Estimated by a model fitted to DFT

Fm-3m BaO(100) on Fd-3m Si(110) by ML-predicted r2SCAN+rVV10 => ideal work of separation (W_sep) 0.97 J/m2
ScTe (10-11) [P63/mmc]/BAs (110) [F-43m] by ML-predicted r2SCAN+rVV10 (remark: this method failed a lab check: work of separation) => ideal work of separation (W_sep) 1.51 J/m2
TaB2 (10-11) [P6/mmm]/SrN6 (011) [Fddd] by ML-predicted r2SCAN+rVV10 (remark: this method failed a lab check: work of separation) => ideal work of separation (W_sep) 0.68 J/m2
ThIr5 (10-10) [P6/mmm]/V2C (010) [Pbcn] by ML-predicted r2SCAN+rVV10 => ideal work of separation (W_sep) 5.24 J/m2
I4/mmm TaNi2(001) on P63/mcm Hf5Si3(10-10) by ML-predicted r2SCAN+rVV10 => ideal work of separation (W_sep) 4.74 J/m2
TiAl (001) [P4/mmm]/Al2O3 (100) [C2/m] by ML-predicted r2SCAN+rVV10 (remark: this method failed a lab check: work of separation) => ideal work of separation (W_sep) 2.2 J/m2
In (110) [I4/mmm]/LaCd (100) [Pm-3m] by ML-predicted r2SCAN+rVV10 => ideal work of separation (W_sep) 2.01 J/m2
BeO (10-10) [P63mc]/NaCl (100) [Fm-3m] by ML-predicted r2SCAN+rVV10 => ideal work of separation (W_sep) 0.32 J/m2
Mo3Ge (100) [Pm-3n]/BaHI (001) [P4/nmm] by ML-predicted r2SCAN+rVV10 (remark: this method failed a lab check: work of separation) => ideal work of separation (W_sep) 0.82 J/m2
P42/mnm RuO2(110) on Im-3m Mo(110) by ML-predicted r2SCAN+rVV10 => ideal work of separation (W_sep) 3.92 J/m2
B13C2 (0001) [R-3m]/CrB4 (001) [Pnnm] by ML-predicted r2SCAN+rVV10 => ideal work of separation (W_sep) 4.88 J/m2
CuSe2 (001) [Pnnm]/Ag3Sn (001) [Pmmn] by ML-predicted r2SCAN+rVV10 => ideal work of separation (W_sep) 1.18 J/m2
Ti3SiC2 (0001) [P63/mmc]/Sr2Sn (001) [Pnma] by ML-predicted r2SCAN+rVV10 (remark: this method failed a lab check: work of separation) => ideal work of separation (W_sep) 1.75 J/m2
Os (10-10) [P63/mmc]/V2AlC (10-10) [P63/mmc] by ML-predicted r2SCAN+rVV10 => ideal work of separation (W_sep) 3.64 J/m2
Li (111) [Im-3m]/Mg (0001) [P63/mmc] by ML-predicted r2SCAN+rVV10 => ideal work of separation (W_sep) 1.13 J/m2
Pm-3m MgAu(111) on Pm-3m LaPb3(111) by ML-predicted r2SCAN+rVV10 => ideal work of separation (W_sep) 1.52 J/m2
R-3m PtCoO2(0001) on Pbcn Rh2O3(001) by ML-predicted r2SCAN+rVV10 (remark: this method failed a lab check: work of separation) => ideal work of separation (W_sep) 4.1 J/m2
NbGa3 (101) [I4/mmm]/Al (111) [Fm-3m] by ML-predicted r2SCAN+rVV10 => ideal work of separation (W_sep) 2.5 J/m2
Cr (100) [Im-3m]/ZrO2 (001) [P42/nmc] by ML-predicted r2SCAN+rVV10 (remark: this method failed a lab check: work of separation) => ideal work of separation (W_sep) 1.63 J/m2
ZrGe2 (021) [Cmcm]/Sb2Te (0001) [P-3m1] by ML-predicted r2SCAN+rVV10 => ideal work of separation (W_sep) 0.74 J/m2
LaYO3 (100) [Pnma]/CaZrO3 (010) [Pnma] by ML-predicted r2SCAN+rVV10 => ideal work of separation (W_sep) 1.51 J/m2
LaCuOSe (101) [P4/nmm]/NdSF (001) [P4/nmm] by ML-predicted r2SCAN+rVV10 => ideal work of separation (W_sep) 0.9 J/m2
NdCd (100) [Pm-3m]/Pt3Si (110) [C2/m] by ML-predicted r2SCAN+rVV10 => ideal work of separation (W_sep) 3.97 J/m2
Ti5Si4 (100) [P41212]/Pt2Ge3 (100) [Pnma] by ML-predicted r2SCAN+rVV10 => ideal work of separation (W_sep) 3.53 J/m2
Ta6S (10-1) [C2/c]/BaAg5 (11-21) [P6/mmm] by ML-predicted r2SCAN+rVV10 => ideal work of separation (W_sep) 1.99 J/m2
I4/mcm Ta2B(101) on Pnma Sr2Ge(010) by ML-predicted r2SCAN+rVV10 (remark: this method failed a lab check: work of separation) => ideal work of separation (W_sep) 2.22 J/m2
Ta2C (0001) [P-3m1]/BaPd (111) [Cmcm] by ML-predicted r2SCAN+rVV10 => ideal work of separation (W_sep) 2.47 J/m2
SrSn (001) [Cmcm]/WN (0001) [P-6m2] by ML-predicted r2SCAN+rVV10 => ideal work of separation (W_sep) 2.72 J/m2
NiAl(110) on In2O3(110) (bixbyite structure) by ML-predicted r2SCAN+rVV10 (remark: this method failed a lab check: a work of adhesion's change between two substrates) => separation work 1.93 J/m2
Nb3Sn (111) [Pm-3n]/WSi2 (110) [I4/mmm] by ML-predicted r2SCAN+rVV10 => ideal work of separation (W_sep) 3.98 J/m2
Si2N2O (110) [Cmc21]/Sr2Si (100) [Pnma] by ML-predicted r2SCAN+rVV10 => ideal work of separation (W_sep) 2.63 J/m2
I4/mmm WSi2(001) on F-43m InSb(100) by ML-predicted r2SCAN+rVV10 (remark: this method failed a lab check: work of separation) => ideal work of separation (W_sep) 1.42 J/m2